These calculated values have been blurred a little, so none is exact

Task: estimate the approximate HSE06 hybrid DFT result for a nearest-neighbor $\mathrm{Y_{Hf}}$–$\mathrm{Sc_{Hf}}$ pair in orthorhombic hafnium oxide (HfO$_2$) (Pca2$_1$).
Answer: binding energy of the complex (isolated defects minus complex) for $\mathrm{Sc_{Hf}}$′ + $\mathrm{Y_{Hf}}$′ → ($\mathrm{Sc_{Hf}}$–$\mathrm{Y_{Hf}}$)′′ -0.17 eV

Task: estimate the approximate HSE06 hybrid DFT result for N on O's site next to N on O's site in α-Al2O3 (R-3c).
Answer: transition level ε(-1/-2) measured down from the CBM 4.07 eV

Task: estimate the approximate HSE06 hybrid DFT result for a nearest-neighbor $\mathrm{W_{Hf}}$–$\mathrm{Mg_{Hf}}$ pair in monoclinic ordered Hf$_{0.5}$Zr$_{0.5}$O$_2$ (Pc) (alloy in an ordered configuration) (remark: the host may rearrange around Mg_Hf–W_Hf(+3); the host may rearrange around Mg_Hf(+1); a lower state of Mg_Hf(+1) may be missing).
Answer: binding energy of the complex (isolated defects minus complex) for $\mathrm{Mg_{Hf}}^{•}$ + $\mathrm{W_{Hf}}^{••}$ → ($\mathrm{Mg_{Hf}}$–$\mathrm{W_{Hf}}$)$^{•••}$ 0.3 eV

Task: estimate the approximate HSE06 hybrid DFT result for interstitial B diffusion in bixbyite indium oxide (triply positive).
Answer: barrier to long-range migration in three dimensions 2.18 eV

Task: estimate the approximate HSE06 hybrid DFT result for a nearest-neighbor $\mathrm{S_{O}}$–$\mathrm{N_{O}}$ pair in α-quartz silica (remark: the host may rearrange around N_O–S_O(+3); N_O–S_O(+3) may not be converged; the host may rearrange around N_O–S_O(+2)).
Answer: transition level ε(+3/+2) measured from the VBM -0.1 eV

Q: What does approximate HSE06 hybrid DFT give for a nearest-neighbor $\mathrm{P_{C}}$–$\mathrm{N_{C}}$ pair in 4H-silicon carbide?
A: The binding energy of the complex (isolated defects minus complex) for $\mathrm{N_{C}}^{•}$ + $\mathrm{P_{C}}^{•}$ → ($\mathrm{N_{C}}$–$\mathrm{P_{C}}$)$^{••}$ is -0.12 eV.

Task: estimate the approximate HSE06 hybrid DFT result for a nearest-neighbor $\mathrm{C_{O}}$–$\mathrm{Al_{Ga}}$ pair in monoclinic gallium oxide (remark: Al_Ga–C_O(+2) has rearranged away from the named sites; the host may rearrange around Al_Ga–C_O(+2)).
Answer: transition level ε(+2/0) measured from the VBM 2.21 eV

Task: estimate the approximate HSE06 hybrid DFT result for a nearest-neighbor $\mathrm{H_{i}}$–$\mathrm{N_{C}}$ pair in cubic diamond (carbon).
Answer: transition level ε(+1/0) measured from the VBM 0.82 eV

Q: What does approximate HSE06 hybrid DFT give for a nearest-neighbor $\mathrm{Li_{Ga}}$–$\mathrm{C_{N}}$ pair in gallium nitride (GaN) (remark: C_N–Li_Ga can rearrange into a lower defect)?
A: The transition level ε(+1/-2) measured down from the CBM is 1.45 eV.

Task: estimate the approximate HSE06 hybrid DFT result for a nearest-neighbor $\mathrm{Ge_{Zr}}$–$\mathrm{F_{O}}$ pair in baddeleyite (zirconia).
Answer: binding energy of the complex (isolated defects minus complex) for neutral pair from neutral constituents 1.3 eV

Task: estimate the approximate HSE06 hybrid DFT result for a nearest-neighbor $\mathrm{Ga_{Si}}$–$\mathrm{Ga_{Si}}$ pair in silicon (Si).
Answer: binding energy of the complex (isolated defects minus complex) for $\mathrm{Ga_{Si}}$′ + $\mathrm{Ga_{Si}}$′ + h⁺ → ($\mathrm{Ga_{Si}}$–$\mathrm{Ga_{Si}}$)′ 0.27 eV

Task: estimate the approximate HSE06 hybrid DFT result for interstitial Al diffusion in bixbyite scandium oxide (triply positive).
Answer: barrier to long-range migration in three dimensions 1.49 eV